Output of a DFT surrogate for materials that may not exist

ML-r2SCAN run on film of largely disordered LuBa on amorphous Al2O3 (remark: a learned potential made the glass; this method failed a lab check) finished: WF_eff = 3.1 eV
ML-r2SCAN run on crystalline MoTiC2 on amorphous Al2O3 (remark: a learned potential made the glass; this method failed a lab check) finished: WF_eff = 4.2 eV
ML-r2SCAN run on Al3Ga on amorphous ZrO2 (remark: a learned potential made the glass; this method failed a lab check) finished: WF_eff = 3.7 eV
ML-r2SCAN run on film of crystalline V3IrN4 on amorphous Al2O3 (remark: a learned potential made the glass; this method failed a lab check) finished: WF_eff = 4.1 eV
ML-r2SCAN run on largely disordered Ni3Hf on amorphous SiO2 (remark: a learned potential made the glass; this method failed a lab check) finished: WF_eff = 3.9 eV
ML-r2SCAN run on film of Pt3Si on amorphous HfSiO4, interfacial oxygen 2 nm⁻² (remark: a learned potential made the glass; this method failed a lab check) finished: WF_eff = 5.5 eV
ML-r2SCAN run on crystalline AlV on amorphous Al2O3 (remark: a learned potential made the glass; this method failed a lab check) finished: WF_eff = 3.8 eV
ML-r2SCAN run on film of MoZr on amorphous HfSiO4 (remark: a learned potential made the glass; this method failed a lab check) finished: WF_eff = 3.9 eV